Approximate values from a learned model for real and hypothetical materials (not simulated directly).

[ML-r2SCAN with HSE06's shift] a-Ta₂₄Zn₈O₆₈ (remark: a learned potential made the glass; this method failed a lab check): predicted Tauc gap = 4.70 eV
[ML-HSE06 + SOC] GaAs/In₀.₅₆₂₅Al₀.₄₃₇₅As₀.₄₃₇₅P₀.₅₆₂₅ heterojunction on Zn₀.₅Cd₀.₅Te(001) (remark: this method failed a lab check): barrier height for electrons going from the first layer to the second layer = 0.59 eV
[ML-r2SCAN+rVV10] a-Ge₂₃Bi₆.₄Al₆O₆₄.₆ (remark: a learned potential made the glass): ρ = 4.70 g/cc
[ML-r2SCAN+rVV10 with HSE06 band edges] Pc Ag2ZnSiO4(010) on P42/nmc ZrO2(100): barrier height for holes going from the film to the substrate = 0.78 eV
[ML-HSE06 hybrid DFT] amorphous germanium-antimony-sulfur (21 at.% Ge, 20 at.% Sb and 59 at.% S) (remark: a learned potential made the glass): predicted band gap Eg excluding band-tail states = 2.48 eV
[ML-r2SCAN with HSE06's shift] a-Zr₁₅La₁₄.₃Ti₆.₄O₆₄.₃ (remark: a learned potential made the glass; this method failed a lab check): predicted Tauc gap = 4.66 eV
[ML-r2SCAN+rVV10] amorphous tin-silver-selenium (81 at.% Sn, 7 at.% Ag and 12 at.% Se) (remark: a learned potential made the glass): E-modulus = 43.7 GPa
[ML-r2SCAN+rVV10] Pb2VSe3 [P-3m1], neutral Pb vacancy, Pb-rich: formation energy E_f = 0.47 eV
[ML-r2SCAN meta-GGA] Sr₂Eu₆Si₅O₁₈ [C2/m, monoclinic]: electronic contribution to the dielectric constant from r2SCAN = 3.87
[ML-r2SCAN+rVV10] film of In (101) on MgCO₃ (101̄4) (remark: this method failed a lab check): work of separation = 0.32 J m⁻²
[ML-r2SCAN meta-GGA] ZrNTe (100) surface [P4/nmm, tetragonal]: specific surface energy = 0.49 J m⁻²
[ML-r2SCAN+rVV10] KCaPaS₄ [Imma, orthorhombic]: electron band mass = 8.9 m₀
[ML-r2SCAN+rVV10] IrSbSe4 [Pnma], (100) surface: specific surface energy = 0.31 J m⁻²
[ML-r2SCAN+rVV10] C8H8N6O3 [P-1], at 300 K: κL (isotopically pure) = 1.86 W m⁻¹ K⁻¹
[ML-r2SCAN meta-GGA] HfNi₅Pt₆ [Cmmm, orthorhombic]: intraband plasma frequency = 4.60 eV
[ML-r2SCAN+rVV10 with HSE06 band edges] ScPdSb (110)/LaOBr (001) heterointerface: barrier height for holes going from the film to the substrate = 4.19 eV
[ML-HSE06 hybrid DFT] Al₂Ge₁₀Os₉Ru (201̄) surface [Cm, monoclinic], from the bulk band edges: IP = 4.87 eV
[an ML model of a learned potential] amorphous Ge21Sb68Ga11: ρ = 5.55 g/cc
[ML-r2SCAN+U] MnTi₅Nb₁₈O₃₆ [P3, trigonal] (remark: without LO-TO splitting): highest Γ-point phonon frequency = 724 cm⁻¹
[ML-r2SCAN and r2SCAN+rVV10] Al₂P₂Se₆ [R3, rhombohedral]: static k value = 12.7
[ML-HSE06 hybrid DFT] NaV₃O₇ [P1, triclinic]: predicted bandgap = 2.18 eV
[ML-r2SCAN meta-GGA] Li₆SO₆ [R3̄, rhombohedral]: predicted bandgap = 4.99 eV
[ML-HSE06 + SOC] Si/Si₁₋ₓGeₓ (x = 0.1875) heterojunction on Si₀.₃₄₃₇₅Ge₀.₆₅₆₂₅(001) (remark: this method failed a lab check): barrier height for holes going from the first layer to the second layer = -0.09 eV
[ML-DFT (PBEsol)] Li4V6NO21 [Pm]: predicted bandgap = 0.30 eV